Cs3Al2Bi3 in Cmcm was studied in ML-r²SCAN shifted to the HSE06 gap with spin–orbit coupling, where its birefringence Δn at long wavelengths equals 0.63.
Within ML-r²SCAN+U shifted to the HSE06 gap, TlNiAlF6 in P312 is found to have a birefringence Δn at long wavelengths of 0.0061.
Within ML-r²SCAN shifted to the HSE06 gap, Ba3AlO5 in Pnma is found to have a birefringence Δn at long wavelengths of 0.165.
NaAlP2S6 in C2 was studied in ML-r²SCAN+rVV10 shifted to the HSE06 gap, where its birefringence Δn at long wavelengths equals 0.272.
Within ML-r²SCAN shifted to the HSE06 gap, Ca10LuSn8TaSi10O50 in P-1 is found to have a birefringence Δn at long wavelengths of 0.030.
Within ML-r²SCAN+rVV10 shifted to the HSE06 gap, CdP4H10C8BrCl in Pc is found to have a birefringence Δn at long wavelengths of 0.101.
CuSnO4H2 in P-3m1 was studied in ML-r²SCAN+U shifted to the HSE06 gap, where its birefringence Δn at long wavelengths equals 0.056.
K6SO4 in P4/mnc was studied in ML-r²SCAN+rVV10 shifted to the HSE06 gap, where its birefringence Δn at long wavelengths equals 0.0178.